{"compound": "AgPSe₄", "space_group": "P-1", "method": "ML-DFT-r2SCAN", "ε_elec from r2SCAN": 9}
{"compound": "SrZnAsBr", "space_group": "P4/nmm", "method": "ML-DFT-r2SCAN", "shear modulus G [GPa]": 20}
{"compound": "Ag2CuO2", "space_group": "C2/m", "system": "(001) surface, from the bulk band edges", "method": "ML-DFT-r2SCAN", "ionization energy [eV]": 4.9}
{"compound": "SrNiMg₂(001) surface", "space_group": "Cmcm", "method": "ML-DFT-r2SCAN", "work function φ [eV]": 3.2}
{"compound": "bilayer phosphorus", "method": "ML-r2SCAN+rVV10", "remark": "this method failed a lab check", "work of separation W_sep [J/m²]": 0.37}
{"compound": "Nd3SbO7", "space_group": "P31m", "method": "ML-DFT-r2SCAN", "formation energy [eV atom⁻¹]": -3.1}
{"compound": "Al₃Lu on an a-SiO₂ substrate", "method": "ML-DFT-r2SCAN", "remark": "a learned potential made the glass; this method failed a lab check", "gate electrode EWF [eV]": 3.7}
{"compound": "Hf₃GeO₈", "space_group": "P1", "method": "ML-r2SCAN, without spin-orbit coupling, over all directions", "conduction-band effective mass [m_e]": 2.0}